Estimates for ideal, clean interfaces

At the ML-r2SCAN+rVV10 level, a Nb3Te (100) [Pm-3n]/NdSb (100) [Fm-3m] stack shows a work of separation of 1.86 J/m².
At the ML-r2SCAN+rVV10 level, a Na (110) [Im-3m]/SrPd5 (10-10) [P6/mmm] stack shows a work of separation of 2.15 J/m².
According to ML-r2SCAN+rVV10, a ZrSiO4 (110) [I41/amd]/TlF3 (010) [Pnma] stack has a work of separation of 1.4 J/m².
According to ML-r2SCAN+rVV10, an Al (111) [Fm-3m]/Ba2SnO4 (001) [I4/mmm] stack (remark: this method failed a lab check: work of separation) has a work of separation of 1.11 J/m².
At the ML-r2SCAN+rVV10 level, a CuTe (001) [Pmmn]/AlInAs2 (001) [P-4m2] [zincblende (100)] stack (remark: this method failed a lab check: work of separation) shows a work of separation of 0.37 J/m².
According to ML-r2SCAN+rVV10, P42/mnm ZnSb2O6(100) on P41212 TeO2(101) has a work of separation of 0.91 J/m².
According to ML-r2SCAN+rVV10, a Rh2P (111) [Fm-3m]/WC (10-11) [P-6m2] stack has a work of separation of 3.61 J/m².
According to ML-r2SCAN+rVV10, the interface between Ca (001) and Mo2N (100) (remark: this method has passed no lab check, and failed one on pairs that react) has a work of separation of 1.86 J/m².
At the ML-r2SCAN+rVV10 level, a SrBiO3 (010) [P21/c]/MnO2 (110) [P42/mnm] stack shows a work of separation of 2.25 J/m².
According to ML-r2SCAN+rVV10, Fd-3m NdMg2(111) on Fm-3m NbC(100) has a work of separation of 2.15 J/m².
According to ML-r2SCAN+rVV10, a HfGe2 (010) [Cmcm]/MnPd (101) [P4/mmm] stack has a work of separation of 2.99 J/m².
According to ML-r2SCAN+rVV10, a Ti5Se4 (100) [I4/m]/CaCrO4 (101) [I41/amd] stack (remark: this method failed a lab check: work of separation) has a work of separation of 0.96 J/m².
According to ML-r2SCAN+rVV10, an Ir (100) [Fm-3m]/SrSn (111) [Cmcm] stack has a work of separation of 3.44 J/m².
According to ML-r2SCAN+rVV10, a Ru (0001) [P63/mmc]/Nb3Te (111) [Pm-3n] stack has a work of separation of 4.55 J/m².
At the ML-r2SCAN+rVV10 level, the interface between Fe (110) and CoSi2 (110) (remark: this method has passed no lab check, and failed one on pairs that react) shows a work of separation of 4.02 J/m².
According to ML-r2SCAN+rVV10, a TaN (10-11) [P-6m2]/Na (100) [Im-3m] stack has a work of separation of 1.22 J/m².
At the ML-r2SCAN+rVV10 level, a ZrRh3 (110) [Pm-3m]/Al2O3 (100) [C2/m] stack (remark: this method failed a lab check: work of separation) shows a work of separation of 1.31 J/m².
According to ML-r2SCAN+rVV10, a PaN (100) [Fm-3m]/TaAs (103) [I41md] stack has a work of separation of 2.28 J/m².
According to ML-r2SCAN+rVV10, the interface between Cd (0001) and MoSi-terminated Mo3Si (001) (remark: this method has passed no lab check, and failed one on pairs that react) has a work of separation of 1.81 J/m².
According to ML-r2SCAN+rVV10, a RuAl (110) [Pm-3m]/CuAl2 (211) [I4/mcm] stack has a work of separation of 4.12 J/m².
According to ML-r2SCAN+rVV10, the interface between Pt (001) and IrO2 (101) (remark: this method has passed no lab check, and failed one on pairs that react) has a work of separation of 2.58 J/m².
According to ML-r2SCAN+rVV10, a TiB (001) [Pnma]/TaC (100) [Fm-3m] stack has a work of separation of 4.18 J/m².
At the ML-r2SCAN+rVV10 level, a SrMg2As2 (0001) [P-3m1]/Mg4Nb2O9 (0001) [P-3c1] stack shows a work of separation of 1.12 J/m².
According to ML-r2SCAN+rVV10, a FePt (001) [P4/mmm]/Hf2S (0001) [P63/mmc] stack has a work of separation of 4.79 J/m².